# Approximate values from a learned model for possibly hypothetical materials (not simulated directly)

[ML-r2SCAN+rVV10 with HSE06 band edges] Cu2S (102)/InPO4 (010) interface: VBM of Cu2S relative to InPO4 = 2.8 eV
[ML-r2SCAN+rVV10 with HSE06 band edges] Mg3NF3 (100)/AgSbF6 (110) interface: VBM of Mg3NF3 relative to AgSbF6 = 1.2 eV
[ML-r2SCAN+rVV10 with HSE06 band edges] SrCuAs (10-10)/SrS (100) interface: VBM of SrCuAs relative to SrS = 2.7 eV
[ML-r2SCAN+rVV10 with HSE06 band edges] BaO2 (001)/MgO (100) interface, coincidence cell 2: VBM of BaO2 relative to MgO = 0.6 eV
[ML-r2SCAN+rVV10 with HSE06 band edges] ZnSe2 (110)/Na3PO4 (110) [P-43n] interface: VBM of ZnSe2 relative to Na3PO4 = 2.1 eV
[ML-r2SCAN+rVV10 with HSE06 band edges] Cu2HgGeS4 (001)/GeSb2Te4 (0001) interface, coincidence cell 2: VBM of Cu2HgGeS4 relative to GeSb2Te4 = -0.4 eV
[ML-r2SCAN+rVV10 with HSE06 band edges] CuCrO2 (1-102)/InPS4 (100) interface: VBM of CuCrO2 relative to InPS4 = 1.1 eV
[ML-r2SCAN+rVV10 with HSE06 band edges] Cc Cu2GeSe3(010) on Pnma Sr2Ge(001): VBM of Cu2GeSe3 relative to Sr2Ge = -0.4 eV
[ML-r2SCAN+rVV10 with HSE06 band edges] SrS (100)/KNbO3 (010) interface, coincidence cell 2: VBM of SrS relative to KNbO3 = 2.2 eV
[ML-r2SCAN+rVV10 with HSE06 band edges] TiO2 (112) [I41/amd]/Ge (110) interface, coincidence cell 2: VBM of TiO2 relative to Ge = -3.4 eV
[ML-r2SCAN+rVV10 with HSE06 band edges] Bi2Ti4O11 (100)/GaSe (0001) [P63/mmc] interface: VBM of Bi2Ti4O11 relative to GaSe = -1.5 eV
[ML-r2SCAN+rVV10 with HSE06 band edges] BaS (100)/BaF2 (110) interface: VBM of BaS relative to BaF2 = 4.5 eV
[ML-r2SCAN+rVV10 with HSE06 band edges] GaSb (110)/LaScO3 (100) interface: VBM of GaSb relative to LaScO3 = 3.6 eV
[ML-r2SCAN+rVV10 with HSE06 band edges] I-43d Sc4C3(100) on R-3 ZnSnF6(01-12): VBM of Sc4C3 relative to ZnSnF6 = 5.9 eV
[ML-r2SCAN+rVV10 with HSE06 band edges] CaZrO3 (010)/TiCoSb (110) interface, coincidence cell 3: VBM of CaZrO3 relative to TiCoSb = -3.3 eV
[ML-r2SCAN+rVV10 with HSE06 band edges] BaS (100)/cubic CdS (100) interface: VBM of BaS relative to CdS = -0.2 eV
[ML-r2SCAN+rVV10 with HSE06 band edges] tetragonal PbTiO3 (100)/BP (111)B interface: VBM of PbTiO3 relative to BP = -1.9 eV
[ML-r2SCAN+rVV10 with HSE06 band edges] cubic GeTe (100)/Pb2ZrTiO6 (110) [perovskite (100)] interface: VBM of GeTe relative to Pb2ZrTiO6 = 2.5 eV
[ML-r2SCAN+rVV10 with HSE06 band edges] Ag3PS4 (010)/CdTe (110) interface: VBM of Ag3PS4 relative to CdTe = -0.5 eV
[ML-r2SCAN+rVV10 with HSE06 band edges] P-4m2 HgCdTe2(001) [zincblende (100)] on R-3m KErS2(0001), fit 2 (remark: 4f levels left out): VBM of HgCdTe2 relative to KErS2 = -0.1 eV
[ML-r2SCAN+rVV10 with HSE06 band edges] SrMg2As2 (0001)/BaS3 (101) interface: VBM of SrMg2As2 relative to BaS3 = 1.1 eV
[ML-r2SCAN+rVV10 with HSE06 band edges] YOF (0001)/hexagonal MoTe2 (0001) interface: VBM of YOF relative to MoTe2 = -2.4 eV
[ML-r2SCAN+rVV10 with HSE06 band edges] BaSrTi2O6 (110) [perovskite (100)]/monoclinic ZrO2 (110) interface: VBM of BaSrTi2O6 relative to ZrO2 = 0.2 eV
[ML-r2SCAN+rVV10 with HSE06 band edges] I41/a BaWO4(001) on Fd-3m La2Zr2O7(110): VBM of BaWO4 relative to La2Zr2O7 = -1.0 eV